Surrogate-model predictions

alumina(0001) (R3̄c)/silver iodide (111)B (F4̄3m) junction / ML-estimated r²SCAN+rVV10 / work of separation: 0.4 J/m²
P4mm BaTiO3(100) on R-3m NaHoS2(10-14) / ML-estimated r²SCAN+rVV10 / work of separation: 1.7 J/m²
dititanium nitride (210) (P4₂/mnm)/ZrRu(110) (Pm3̄m) junction / ML-estimated r²SCAN+rVV10 / work of separation: 3.7 J/m²
Ag(001) on Ta-ended TaB2(0001) (aluminium diboride structure) / ML-estimated r²SCAN+rVV10 (remark: this method has passed no lab check, and failed one on pairs that react) / work of separation: 3.2 J/m²
Gd₃GaO₆(110) (Cmc2₁)/barium peroxide (110) (I4/mmm) junction / ML-estimated r²SCAN+rVV10 / work of separation: 1 J/m²
niobium nitride (100) (Fm3̄m)/trinickel phosphide (110) (I4̄) junction / ML-estimated r²SCAN+rVV10 / work of separation: 2.4 J/m²
interface between lanthanum(001) and lanthanum phosphate (010) / ML-estimated r²SCAN+rVV10 (remark: this method failed a lab check: a work of adhesion's change between two substrates) / work of separation: 0.8 J/m²
lanthanum bismuthide (100) (Fm3̄m)/lithium(110) (Im3̄m) junction / ML-estimated r²SCAN+rVV10 / work of separation: 1 J/m²
V₃B₄(001) (Immm)/lanthanum monotelluride (100) (Fm3̄m) junction / ML-estimated r²SCAN+rVV10 / work of separation: 2.2 J/m²
interface between tin(100) and lithium fluoride (110) / ML-estimated r²SCAN+rVV10 (remark: this method failed a lab check: a work of adhesion's change between two substrates) / work of separation: 0.3 J/m²
barium indate (100) (Ima2)/strontium fluoride (110) (Fm3̄m) junction / ML-estimated r²SCAN+rVV10 / work of separation: 1.2 J/m²
NbRh₃(111) (Pm3̄m)/tungsten diboride (0001) (P6₃/mmc) junction / ML-estimated r²SCAN+rVV10 / work of separation: 5.5 J/m²
I-42m Cu2ZnGeS4(001) on Fm-3m LiBr(100) / ML-estimated r²SCAN+rVV10 / work of separation: 0.5 J/m²
Ba₂ZnBi₂(010) (Ibam)/scandium nitride (100) (Fm3̄m) junction / ML-estimated r²SCAN+rVV10 / work of separation: 0.6 J/m²
hafnium oxide (001) (P4₂/nmc)/strontium fluoride (111) (Fm3̄m) junction / ML-estimated r²SCAN+rVV10 / work of separation: 1.4 J/m²
molybdenum(110) (Im3̄m)/gold(111) (Fm3̄m) junction / ML-estimated r²SCAN+rVV10 / work of separation: 3.8 J/m²